These calculated values have been blurred a little, so none is exact

approximate HSE06 hybrid DFT predicts that an Y dopant on an Al site adjacent to a N dopant on an O site in α-Al2O3 has a binding energy (positive if bound) for N_O^+ + Y_Al^0 → (N_O–Y_Al)^+ of 0.39 eV.
approximate HSE06 hybrid DFT gives a vacancy on the O sublattice adjacent to a Ti dopant on a Mg site in MgO (space group No. 225) a binding energy (positive if bound) for Ti_Mg^0 + V_O^0 + e⁻ → (Ti_Mg–V_O)^- of 1.06 eV.
approximate HSE06 hybrid DFT gives N on C's site next to Si on C's site in 4H-SiC (space group P63mc) a binding energy (positive if bound) for N_C^+ + Si_C^0 + 2 e⁻ → (N_C–Si_C)^- of 0.07 eV.
approximate HSE06 hybrid DFT predicts that an interstitial H atom adjacent to a W dopant on a Hf site in HfZrO4 (space group No. 7) (ordered arrangement of the alloy atoms) has a binding energy (positive if bound) for W_Hf^+ + H_i^+ → (W_Hf–H_i)^2+ of -0.02 eV.
approximate HSE06 hybrid DFT predicts that an O dopant on a S site adjacent to a N dopant on a S site in 2H-WS2 (remark: N_S–O_S(0) has its parts in two layers) has a binding energy (positive if bound) for N_S^0 + O_S^0 → (N_S–O_S)^0 of 0.06 eV.
approximate HSE06 hybrid DFT gives S on N's site next to a vacancy of N in BN (space group F-43m) (remark: S_N–v_N can rearrange into a lower defect; v_N can rearrange into a lower defect) a binding energy (positive if bound) for S_N^+ + V_N^+ → (S_N–V_N)^2+ of -0.54 eV.
approximate HSE06 hybrid DFT gives a Zr dopant on a Ga site adjacent to a N dopant on an O site in beta-Ga2O3 (space group No. 12) (remark: N_O–Zr_Ga(+5) may not be converged; the host may rearrange around N_O–Zr_Ga(+5)) a binding energy (positive if bound) for N_O^4+ + Zr_Ga^+ → (N_O–Zr_Ga)^5+ of -2.2 eV.
approximate HSE06 hybrid DFT predicts that a vacancy on the As sublattice adjacent to a Ga-on-As antisite defect in cubic GaAs (remark: Ga_As–v_As can rearrange into a lower defect; v_As can rearrange into a lower defect) has a binding energy (positive if bound) for Ga_As^+ + V_As^+ → (Ga_As–V_As)^2+ of 0.25 eV.
approximate HSE06 hybrid DFT gives a Sr dopant on a Hf site adjacent to a C dopant on an O site in baddeleyite-type HfO2 a binding energy (positive if bound) for C_O^2- + Sr_Hf^2- → (C_O–Sr_Hf)^4- of -1.66 eV.
approximate HSE06 hybrid DFT predicts that Ge on La's site next to a vacancy of La in hexagonal La2O3 (space group P-3m1) (remark: Ge_La–v_La can rearrange into a lower defect) has a binding energy (positive if bound) for Ge_La^+ + V_La^3- → (Ge_La–V_La)^2- of 0.5 eV.
approximate HSE06 hybrid DFT gives a vacancy on the O sublattice adjacent to a Sn dopant on a Si site in α-quartz SiO2 (space group No. 154) (remark: Sn_Si–v_O(+2) may not be converged) a binding energy (positive if bound) for Sn_Si^0 + V_O^2+ → (Sn_Si–V_O)^2+ of 0.98 eV.
approximate HSE06 hybrid DFT predicts that Ga on Zr's site next to Mg on Zr's site in monoclinic ZrO2 (space group P21/c) (remark: the host may rearrange around Ga_Zr–Mg_Zr(0)) has a binding energy (positive if bound) for neutral pair from neutral constituents of 1.39 eV.
approximate HSE06 hybrid DFT predicts that a vacancy on the O sublattice adjacent to a Ge dopant on an Y site in cubic Y2O3 has a binding energy (positive if bound) for Ge_Y^+ + V_O^2+ → (Ge_Y–V_O)^3+ of 0.52 eV.
approximate HSE06 hybrid DFT predicts that a N dopant on a Se site adjacent to a N dopant on a Se site in zinc blende ZnSe (space group No. 216) has a binding energy (positive if bound) for Fermi level at the valence band maximum of 3.61 eV.
approximate HSE06 hybrid DFT predicts that an interstitial H atom adjacent to Si at a substitutional site in Ge-I has a binding energy (positive if bound) for Si_Ge^0 + H_i^- → (Si_Ge–H_i)^- of 0.6 eV.
approximate HSE06 hybrid DFT predicts that F on O's site next to a vacancy of Si in Si2N2O (space group Cmc21) (remark: v_Si(-3) may not be converged; v_Si can rearrange into a lower defect) has a binding energy (positive if bound) for F_O^+ + V_Si^3- → (F_O–V_Si)^2- of 4.84 eV.